At the ML-DFT-PBEsol level, Hf9AlSnGe2P12 [I-42d] shows a modulus of rigidity (G) of 70 GPa.
According to ML-DFT-r2SCAN, B₂NaSi₂ [I4/mmm, #139] has a modulus of rigidity (G) of 41.9 GPa.
According to ML-DFT-r2SCAN, PdPtAg2 [R3m] has a modulus of rigidity (G) of 50 GPa.
According to ML-DFT-r2SCAN, As₈N₄OV₆Zn₄ [P4₂/m, #84] has a modulus of rigidity (G) of 35.3 GPa.
At the ML-DFT-r2SCAN level, CNSc [Imma, #74] shows a modulus of rigidity (G) of 66 GPa.
At the ML-r2SCAN+rVV10 level, Cs4TeSe [P4/mmm] shows a modulus of rigidity (G) of 4.81 GPa.
At the ML-DFT-r2SCAN level, CaIrPdGa2 [P4/nmm] shows a modulus of rigidity (G) of 26.2 GPa.
According to ML-DFT-r2SCAN, ZrNi2 [P6/mmm] has a modulus of rigidity (G) of 47.9 GPa.